Task: estimate the ML-r2SCAN+rVV10 result for Ba3Al2P4 (space group Pnnm).
Answer: estimated ∂E_g/∂(ln V) 1.04 eV

Task: estimate the ML-hybrid DFT (HSE06) result for Sc3Si2S8I (space group C2/c).
Answer: refractive index n 2.39

Q: What does ML-DFT (r2SCAN) give for Ta7Ti28CuC5N28 (space group R3m)?
A: The smallest principal plasma frequency is 3.23 eV.

Q: What does ML-r2SCAN + SOC give for PtSi2O6 (space group C2/c)?
A: The conduction-band spin-splitting coefficient α is 0.0000 eV Å.